Neural-network predictions for real and hypothetical materials (not calculations)

Formula, Symmetry, System, Method, Remark, Result
KRbNi3Ge5O14, P-6m2, -, ML-r2SCAN and HSE06, -, electronic permittivity 3.10
Sc14Ga13.7Ti10.2O62 glass, -, -, ML-HSE, a learned potential made the glass, predicted gap with tail states 4.44 eV
calcium fluoride (111)/calcium carbonate (10-14) interface, -, -, ML-r2SCAN+rVV10 with HSE06 band edges, -, valence offset (film less substrate) -2.29 eV
Nb, Im-3m, dilute As solute, ML-r²SCAN, -, heat of solution from its element -1.24 eV
Cs2LiVS4, Fddd, Cl on S's site, ML-HSE, further charges may be stable, transition level above valence band (0/-1) 2.81 eV
Cd2Sn2As3P, C2, -, ML-HSE, -, electronic permittivity 11.8
C14H17BrN2OCr2, P-1, -, ML-r2SCAN+rVV10, -, formation energy -0.12 eV per atom
BiVO4 (BVO), P2_1/c, -, ML-r²SCAN, without LO-TO splitting, highest zone-center phonon frequency 912 cm⁻¹
Hf2SiO6, C2/c, -, ML-HSE, -, predicted band gap 6.51 eV
Gd2Y6Mg3TeSe4, P-3m1, -, ML-r2SCAN+rVV10, -, plasma frequency 2.29 eV
bilayer ZrAs2, -, -, ML-r2SCAN+rVV10, this method failed a lab check, work of separation 0.422 J/m²
KNaBeBr4, P2_1/m, -, ML-r2SCAN+rVV10, -, hole mass 1.60 m_e
Al4GaBAs3N3, P2, -, ML-r²SCAN, -, electronic permittivity 7.12
Zr36SiO36, Cm, -, ML-r²SCAN, -, shear modulus 121 GPa
"glassy copper-niobium-gallium (71 at.% Cu, 17 at.% Nb and 12 at.% Ga)", -, -, ML-r2SCAN+rVV10, a learned potential made the glass, density 8.61 g/cm³
amorphous As24Ge39Se37, -, -, ML-r2SCAN+rVV10, a learned potential made the glass, Young's modulus 31.9 GPa
LiCuO2, Pmmn, -, ML-r2SCAN+U, -, mean electron effective mass 0.87 electron masses
Sc2Zr2O7, Fd-3m, -, ML-r²SCAN, -, static dielectric constant 66
CdSnP2 (cadmium tin phosphide), I-42d, (112)-oriented surface, ML-GGA-PBEsol, -, surface energy 0.75 J/m²
(011) GaSb3SeO7F4 surface, P-1, from the bulk band edges, ML-HSE, -, ionization potential 7.79 eV
(131) CuZnZrTe3 surface, C2/m, -, ML-RPBE, -, adsorption energy of H by RPBE -0.04 eV
SnCu2GeCl4, P3_121, "Cl-site vacancy, in the growth that favours it most", ML-r2SCAN with HSE06 band edges, further charges may be stable, formation energy with Fermi level in mid gap 1.36 eV
Mg3Ni on amorphous ZrO2, -, -, ML-r²SCAN, a learned potential made the glass; this method failed a lab check, effective work function 3.52 eV
MoTeO4, Cmmm, -, ML-r2SCAN+U, -, shear modulus 56 GPa